Within ML-r²SCANh, Mn2CoSbO6 in P21/c (remark: without LO-TO splitting) is found to have a top optical phonon of 713 cm⁻¹.
SnSi23O48 in Cmmm was studied in ML-DFT-r2SCAN (remark: without LO-TO splitting), where its top optical phonon equals 1000 cm⁻¹.
Within ML-DFT-r2SCAN, Sc2Mo2C3N3 in P1, triclinic (remark: without LO-TO splitting) is found to have a top optical phonon of 1449 cm⁻¹.
BaThBr6 in Pmma was studied in ML-r²SCAN+rVV10 (remark: without LO-TO splitting), where its top optical phonon equals 178 cm⁻¹.